Estimates from a network trained on simulations for real and hypothetical materials (not first-principles results).

formula  space group  theory  permittivity at 633 nm (ε1)
HfCa2V6  C2/m, #12  ML-r2SCAN  1
CoIr2S5  C2/m, #12  ML-r²SCAN+rVV10  10